Crystal  Symmetry  Case  Method  Remark  Result
amorphous silicon-tellurium-selenium-sulfur (7 at.% Si, 20 at.% Te, 65 at.% Se and 8 at.% S)  -  -  an ML model of a learned potential  -  density 4.18 g/cm³
C8H10N4O5(011) surface  No. 2  from the bulk band edges  ML-DFT-r2SCAN  -  ionization energy 6.23 eV
NdGaO3(001) [Pnma]/CuAlS2(101) [I-42d] heterojunction, fit 2  -  -  ML-r²SCAN+rVV10 with HSE06 band edges  4f levels left out  valence offset (film less substrate) -2.82 eV
TaNb3Cr2O13  No. 1  -  ML-DFT-HSE06  -  estimated band gap 3.40 eV